Surrogate-model predictions

Formula; Theory; Remark; Result
rhombohedral CsICl2 (01-12) grown on monoclinic V2O5 (001); estimated r2SCAN+rVV10; -; work of separation per unit area 0.29 J/m²
tetragonal TiAlN2 (110) [rock salt (100)] grown on tetragonal KGa3 (112); estimated r2SCAN+rVV10; this method failed a lab check: work of separation; work of separation per unit area 1.04 J/m²
bcc Mo (110) grown on cubic PbS (100); estimated r2SCAN+rVV10; this method failed a lab check: work of separation; work of separation per unit area 2.63 J/m²
orthorhombic Ag2SO4 (011) grown on fluorite-type HgF2 (110); estimated r2SCAN+rVV10; -; work of separation per unit area 0.94 J/m²
Pd (001) bonded to Ti-terminated 312 MAX-type Ti3SiC2 (0001); estimated r2SCAN+rVV10; this method has passed no lab check, and failed one on pairs that react; interface separation energy 5.82 J/m²
Fd-3m LuRh2(111) on Pnnm In4Te3(010); estimated r2SCAN+rVV10; this method failed a lab check: work of separation; work of separation per unit area 1.31 J/m²
tetragonal FePd (101) grown on hexagonal NbSi2 (0001); estimated r2SCAN+rVV10; -; work of separation per unit area 3.81 J/m²
bcc Li (110) grown on β-Mo2N (001); estimated r2SCAN+rVV10; -; work of separation per unit area 2.2 J/m²
monoclinic AlWO4 (20-1) grown on tetragonal CuGaSe2 (101); estimated r2SCAN+rVV10; -; work of separation per unit area 0.82 J/m²
Fm-3m Co2MnSi(111) on Fm-3m SrF2(111); estimated r2SCAN+rVV10; this method failed a lab check: work of separation; work of separation per unit area 1.12 J/m²
hexagonal Nb2GaC (10-10) grown on tetragonal LuVO4 (100); estimated r2SCAN+rVV10; this method failed a lab check: work of separation; work of separation per unit area 0.85 J/m²
tetragonal Sn (100) grown on C15 NdMg2 (111); estimated r2SCAN+rVV10; -; work of separation per unit area 2.08 J/m²
bcc Na (110) grown on monoclinic As2S3 (010); estimated r2SCAN+rVV10; this method failed a lab check: work of separation; work of separation per unit area 1.57 J/m²
tetragonal Cu2ZnGeSe4 (101) grown on rhombohedral NaTmS2 (0001); estimated r2SCAN+rVV10; -; work of separation per unit area 0.44 J/m²
cubic TiRu (111) grown on cubic AlP (111)A; estimated r2SCAN+rVV10; this method failed a lab check: work of separation; work of separation per unit area 3.71 J/m²
monazite-type LaVO4 (001) grown on monoclinic LuNbO4 (010); estimated r2SCAN+rVV10; -; work of separation per unit area 1.28 J/m²
pyrochlore Bi2Ir2O7 (100) grown on TaN (10-10) (P-6m2); estimated r2SCAN+rVV10; -; work of separation per unit area 1.3 J/m²
cubic MgAu (100) grown on tetragonal PtS (101); estimated r2SCAN+rVV10; this method failed a lab check: work of separation; work of separation per unit area 2.48 J/m²
Fd-3m YNi2(111) on Pm-3m HoRh(110); estimated r2SCAN+rVV10; -; work of separation per unit area 2.73 J/m²
Chevrel-phase Mo3Te4 (10-11) grown on tetragonal LiOH (001); estimated r2SCAN+rVV10; this method failed a lab check: work of separation; work of separation per unit area 0.3 J/m²
orthorhombic Pd2B (110) grown on cubic V3Sn (110); estimated r2SCAN+rVV10; -; work of separation per unit area 4.31 J/m²
Pm-3m ThRh3(111) on Pm-3n V3Ge(111); estimated r2SCAN+rVV10; -; work of separation per unit area 4.28 J/m²
tetragonal Mo2B (101) grown on tetragonal FePt (001); estimated r2SCAN+rVV10; -; work of separation per unit area 5.13 J/m²
CaCu5-type ThIr5 (0001) grown on hexagonal VP (10-10); estimated r2SCAN+rVV10; -; work of separation per unit area 4.19 J/m²
cubic Mo3Ga (110) grown on tetragonal BaSe3 (001); estimated r2SCAN+rVV10; this method failed a lab check: work of separation; work of separation per unit area 3 J/m²
fcc Pd (111) grown on cubic La (100); estimated r2SCAN+rVV10; -; work of separation per unit area 4.23 J/m²
Fm-3m PaN(100) on Fddd TiSi2(010); estimated r2SCAN+rVV10; -; work of separation per unit area 1.93 J/m²
P6/mmm AlB2(10-12) on P4/mbm V3B2(100); estimated r2SCAN+rVV10; -; work of separation per unit area 5.09 J/m²
I41md NbAs(001) on Pm-3m VRh3(110); estimated r2SCAN+rVV10; -; work of separation per unit area 4.6 J/m²
cubic TiPtGe (110) grown on orthorhombic LaYO3 (100); estimated r2SCAN+rVV10; -; work of separation per unit area 2.56 J/m²
antifluorite Ir2P (110) grown on cubic MgAl2O4 (100); estimated r2SCAN+rVV10; this method failed a lab check: work of separation; work of separation per unit area 1.63 J/m²
Fddd TiSi2(001) on P4/mmm NbIr(100); estimated r2SCAN+rVV10; -; work of separation per unit area 4.8 J/m²